Within ML-r2SCAN meta-GGA, a (201) slab of Cd₂Y₄C (space group Cmmm) is found to have a WF of 3.2 eV.
Within ML-r2SCAN meta-GGA, a (001) slab of SmScSb (space group I4/mmm) is found to have a WF of 2.6 eV.
A (110) slab of IrCo₄Ta (space group F4̄3m) was studied in ML-r2SCAN meta-GGA, where its WF equals 4.5 eV.
A (001) slab of Mn₂SmGe₂ (space group I4/mmm) was studied in ML-r2SCAN meta-GGA, where its WF equals 2.7 eV.